Surrogate-model predictions

We ran surrogate DFT (r2SCAN) on migration of the Hf interstitial in α-quartz SiO2 (P3221) (q = 0) and found that its migration barrier is 1.4 eV.

When the P-Ge pair (P_C–Ge_C) in 4H-SiC (P63mc) is calculated with ML-predicted hybrid DFT (HSE06), the complex binding energy (isolated defects minus complex) for Fermi energy at mid-gap is -0.13 eV.

When the Li-F pair (Li_Al–F_O) in α-Al2O3 (R-3c) is calculated with ML-predicted hybrid DFT (HSE06) (remark: shallow levels aren't counted), the charge-state transition level (0/+) referenced to the VBM is 0.88 eV.

We ran ML-estimated hybrid DFT (HSE06) on F on O's site next to interstitial Ga in beta-Ga2O3 (C2/m) and found that its complex binding energy (isolated defects minus complex) for (F_O–Ga_i)^{4+} formed from F_O^{+} + Ga_i^{3+} is -1.16 eV.

When the Si-Se pair (Si_Al–Se_N) in 2H-AlN is calculated with ML-predicted hybrid DFT (HSE06), the complex binding energy (isolated defects minus complex) for neutral pair from neutral constituents is 1.76 eV.

We ran estimated hybrid DFT (HSE06) on the F-As pair (F_i–As_N) in wurtzite GaN (P63mc) (remark: shallow levels aren't counted) and found that its charge-state transition level (+/2+) referenced to the VBM is 0.61 eV.

We ran ML-estimated hybrid DFT (HSE06) on the H-Fe pair (H_i–Fe_i) in monoclinic HfO2 (P21/c) (remark: shallow levels aren't counted) and found that its charge-state transition level (-/0) referenced to the VBM is 4.21 eV.

We ran surrogate hybrid DFT (HSE06) on the W-Ca pair (W_Zr–Ca_Zr) in monoclinic ZrO2 (remark: shallow levels aren't counted) and found that its charge-state transition level (3-/2-) referenced to the VBM is 5.19 eV.

We ran ML-hybrid DFT (HSE06) on the Sn-F pair (Sn_Ge–F_Si) in zincblende Si0.5Ge0.5 (an ordered alloy) and found that its complex binding energy (isolated defects minus complex) for (F_Si–Sn_Ge)^{0} formed from F_Si^{0} + Sn_Ge^{0} is 0.74 eV.